Surrogate-model predictions

When the nearest-neighbour pair of Ge substituting for Al and the Cl_i defect in wurtzite AlN is calculated with surrogate HSE06, the energy released by the reaction Ge_Al(+1) + Cl_i(0) → Ge_Al–Cl_i(+1) is 0.12 eV.
We ran ML-predicted HSE06 on C on Al's site next to Li on Al's site in α-Al2O3 (remark: shallow levels aren't counted) and found that its transition level above valence band (0/-1) is 1.48 eV.
We ran surrogate HSE06 on mobile interstitial Au with charge 0 in C (diamond-cubic) and found that its migration barrier is 4.47 eV.
When the Mg_Hf-Be_i complex in monoclinic HfO2 is calculated with ML-HSE06, the complex binding energy, Mg_Hf(0) + Be_i(+2) → Mg_Hf–Be_i(+2) is 0.6 eV.